According to ML-r2SCAN with HSE06 band edges, NbSi2 on InAlP2(001) (remark: this method failed a lab check) has an electron barrier of 1.07 eV. At the ML-r2SCAN with HSE06 band edges level, ZrPd3 on Si(110) (remark: this method failed a lab check) shows an electron barrier of 0.53 eV. At the ML-r2SCAN with HSE06 band edges level, LaTe on top of AlGaSb2(001) (remark: this method failed a lab check) shows an electron barrier of 0.49 eV. According to ML-r2SCAN with HSE06 band edges, PdZn on AlGaN2(000-1) (remark: this method failed a lab check) has an electron barrier of 2.80 eV.